A fitted model's guesses for materials that may not exist (not calculations):

VTeH3OF4 (space group Cc)
functional: ML-HSE06 hybrid DFT
predicted minimum vertical gap between the valence and conduction bands: 3.66 eV

Cs2CuTe2 (space group Cmmm)
functional: ML-HSE06 hybrid DFT
predicted minimum vertical gap between the valence and conduction bands: 1.50 eV

RbHfAsO (space group P21/m)
functional: ML-HSE06 hybrid DFT
predicted minimum vertical gap between the valence and conduction bands: 1.72 eV

barium metatantalate (BaTa2O6) (space group R32)
functional: ML-HSE06 hybrid DFT
predicted minimum vertical gap between the valence and conduction bands: 5.10 eV

ZnNiGeO4 (space group P4_2/mcm)
functional: ML-r2SCAN+U
predicted minimum vertical gap between the valence and conduction bands: 2.27 eV

InGa2P3 (space group I-4m2)
functional: ML-r2SCAN+rVV10
predicted minimum vertical gap between the valence and conduction bands: 1.58 eV

PbHF3 (space group P21/m)
functional: ML-r2SCAN meta-GGA
predicted minimum vertical gap between the valence and conduction bands: 5.28 eV

Rb2LiYBr6 (space group Fm-3m)
functional: ML-r2SCAN+rVV10
predicted minimum vertical gap between the valence and conduction bands: 4.57 eV

AlSbPO5 (space group P-1)
functional: ML-r2SCAN meta-GGA
predicted minimum vertical gap between the valence and conduction bands: 3.35 eV

ScIr2Se3F3 (space group C2221)
functional: ML-r2SCAN+rVV10
predicted minimum vertical gap between the valence and conduction bands: 1.41 eV

Ba4ZnSb2At4 (space group P4_2/nmc)
functional: ML-GW (G0W0 from HSE06)
predicted minimum vertical gap between the valence and conduction bands: 1.32 eV

Sr8Ca12Si5Sb20 (space group Cmcm)
functional: ML-r2SCAN+rVV10
predicted minimum vertical gap between the valence and conduction bands: 0.50 eV

Bi2Ge3S9 (space group P63/m)
functional: ML-HSE06+D3
predicted minimum vertical gap between the valence and conduction bands: 2.59 eV

Mn3MgSn2(PO4)6 (space group P1)
functional: ML-r2SCAN+U
predicted minimum vertical gap between the valence and conduction bands: 0.46 eV

Li2MgAl2Te5 (space group C2/c)
functional: ML-HSE06+D3
predicted minimum vertical gap between the valence and conduction bands: 2.50 eV

Ba2LaNpO6 (space group P2_1/c)
functional: ML-HSE06 hybrid DFT
predicted minimum vertical gap between the valence and conduction bands: 3.24 eV

Rb6Y3Tm3Te4Se4S4 (space group P-4m2)
functional: ML-HSE06 hybrid DFT
remark: 4f levels left out
predicted minimum vertical gap between the valence and conduction bands: 1.93 eV

Na7MgMnCo7Cl27 (space group P4_2/mmc)
functional: ML-r2SCAN+U+rVV10
predicted minimum vertical gap between the valence and conduction bands: 1.33 eV

GaCrSe3 (space group R3m)
functional: ML-HSE06 hybrid DFT
predicted minimum vertical gap between the valence and conduction bands: 1.67 eV

Rb3KMo2O8 (space group P-3m1)
functional: ML-HSE06 hybrid DFT
predicted minimum vertical gap between the valence and conduction bands: 6.14 eV

CsRbFe4Pd2Br16 (space group P2/m)
functional: ML-HSE06 hybrid DFT
predicted minimum vertical gap between the valence and conduction bands: 1.73 eV

K9Ga25As20 (space group P-43m)
functional: ML-r2SCAN+rVV10
predicted minimum vertical gap between the valence and conduction bands: 0.52 eV

RhTiCl7 (space group Pnnn)
functional: ML-r2SCAN+U
predicted minimum vertical gap between the valence and conduction bands: 1.61 eV

Fr4RbTlAsBr5F6 (space group Fm-3m)
functional: ML-r2SCAN+rVV10
predicted minimum vertical gap between the valence and conduction bands: 3.57 eV

TlMoBr6 (space group P-1)
functional: ML-r2SCAN+U+rVV10
predicted minimum vertical gap between the valence and conduction bands: 0.65 eV

BeB2O4 (space group Cc)
functional: ML-rev-vdW-DF2
predicted minimum vertical gap between the valence and conduction bands: 7.35 eV

KLiNpSe3 (space group Cmcm)
functional: ML-r2SCAN+rVV10
predicted minimum vertical gap between the valence and conduction bands: 1.19 eV

BCuO3 (space group Pm-3m)
functional: ML-r2SCAN+U
predicted minimum vertical gap between the valence and conduction bands: 0.96 eV

Hf8H14N6S2Zn (space group P2_1/c)
functional: ML-HSE06 hybrid DFT
predicted minimum vertical gap between the valence and conduction bands: 2.18 eV

Rb7Sr6Ni12O36 (space group R-3)
functional: ML-r2SCAN meta-GGA
predicted minimum vertical gap between the valence and conduction bands: 0.54 eV

Sr4Ta2Be2NbAlN10 (space group P-1)
functional: ML-HSE06 hybrid DFT
predicted minimum vertical gap between the valence and conduction bands: 2.80 eV

K3CaF5 (space group P4/mbm)
functional: ML-HSE06 hybrid DFT
predicted minimum vertical gap between the valence and conduction bands: 8.05 eV